For the model, BrFeBi gets an ML-estimated room-temperature thermal conductivity of 1.60 W m⁻¹ K⁻¹.